ML-r2SCAN with HSE06 band edges gives V(Pd) in ZnPdF6 [R-3] (remark: further charges may be stable) a (0/1-) defect level above the top of the valence band of 2.08 eV.
ML-r2SCAN+rVV10 with HSE06 band edges gives O(F) in BeF2 [Ibam] (remark: further charges may be stable) a (0/1-) defect level above the top of the valence band of 5.14 eV.
ML-HSE06 predicts that Hg vacancy in Cd2HgZnSe4 [I-42m] (remark: further charges may be stable) has a (0/1-) defect level above the top of the valence band of 0.45 eV.
ML-r2SCAN with HSE06 band edges predicts that Y(Ga) in ordered Al0.5Ga0.5As [P-4m2] (remark: further charges may be stable) has a (0/1-) defect level above the top of the valence band of 2.06 eV.